Calculated results with some random noise added

approximate HSE06 gives a single S atom replacing C directly beside the Si vacancy in 4H-SiC (space group P63mc) (remark: S_C–v_Si can rearrange into a lower defect; v_Si can rearrange into a lower defect) a stabilization energy of the pair in S_C(+1) + v_Si(-2) → S_C–v_Si(-1) of 4.99 eV.
approximate HSE06 predicts that nitrogen on the oxygen site beside a F_O substitution in α-quartz SiO2 has a binding energy of the pair in charge state -2 of -0.3 eV.